A fitted model's guesses

Compound; Symmetry; System; Method; Remark; Result
Ca2N on Si(111), with segregated Ga; -; -; ML-r2SCAN; -; interface energy -0.08 J/m²
Rb2TiMoN4; Pmma; (001) surface, from the bulk band edges; ML-r2SCAN; -; ionization energy 2.91 eV
beta-wolfram; -; tantalum dissolved at low concentration; ML-r2SCAN; -; heat of solution from its element -0.14 eV
Al2O3-HfO2-Nb2O5 glass (31.3 mol% Al2O3 and 21.4 mol% Nb2O5, balance HfO2); -; -; ML-r2SCAN with HSE06's shift; "a learned potential made the glass; this method failed a lab check"; predicted Tauc gap 4.40 eV
Au; Fm-3m; dilute Sn solute; ML-r2SCAN; -; heat of solution from its element 0.10 eV
BiScO3/SrTiO3 on SrTiO3(001); -; -; an ML model of a dielectric-dependent hybrid + spin-orbit coupling; this method failed a lab check; hole barrier from the first layer into the second 0.70 eV
Rh3LiTl2F12; R-3m; -; ML-r2SCAN; -; hole mass 6.3 m_e
Zr3Ta2Si3; P63/mcm; -; ML-r2SCAN; -; shear modulus 96 GPa
HfO2-ZrO2-SrO-Al2O3 glass (29.7 mol% ZrO2, 24.2 mol% SrO and 9.9 mol% Al2O3, balance HfO2); -; -; ML-r2SCAN+rVV10; a learned potential made the glass; Young's modulus 111 GPa
SrPdF6; R-3; Sr and Pd on each other's sites, charge: 0; ML-r2SCAN; -; energy to exchange two nearby atoms 4.75 eV
BaNdAgS3; Pnma; (101) surface, from the bulk band edges; ML-r2SCAN; 4f levels left out; ionization energy 5.73 eV
CdGeP2 (cadmium germanium diphosphide); I-42d; interstitial Cd (Cd_i) diffusion, ion charge: 2, path: the easiest; ML-HSE06 on a learned potential's paths; -; migration barrier 0.23 eV